Estimates for ideal, clean interfaces

{"compound": "I4/mcm W₅Si₃ (110) grown on F-43m ZnTe (110)", "method": "ML-r2SCAN+rVV10", "remark": "this method failed a lab check: work of separation", "work of separation [J/m2]": 1.74}
{"compound": "Cmcm ScSi(111) on P42/mnm RuO2(110)", "method": "ML-r2SCAN+rVV10", "work of separation [J/m2]": 3.61}
{"compound": "Fm-3m ScS (100) grown on P-62m TaN (10-10)", "method": "ML-r2SCAN+rVV10", "work of separation [J/m2]": 2.55}
{"compound": "Cmcm TaB (010) grown on I4/mcm W₅Si₃ (100)", "method": "ML-r2SCAN+rVV10", "work of separation [J/m2]": 3.61}
{"compound": "P-6m2 TaN(10-11) on Fm-3m Co2FeAl(100)", "method": "ML-r2SCAN+rVV10", "work of separation [J/m2]": 4.28}
{"compound": "Fd-3m YPt2(110) on Fm-3m YH2(110)", "method": "ML-r2SCAN+rVV10", "work of separation [J/m2]": 2.73}
{"compound": "C2/c Ta6S(10-1) on P6/mmm BaAg5(11-21)", "method": "ML-r2SCAN+rVV10", "work of separation [J/m2]": 1.99}
{"compound": "P4/nmm ZrSiS (001) grown on I4₁/amd YSi₂ (001)", "method": "ML-r2SCAN+rVV10", "work of separation [J/m2]": 0.48}